Estimated by a model fitted to DFT

Within ML-predicted r²SCAN+rVV10, Cr(110)/Sr-terminated orthorhombic perovskite-structured SrHfO3(010) (remark: this method failed a lab check: a work of adhesion's change between two substrates) is found to have a work of separation of 1.38 J/m².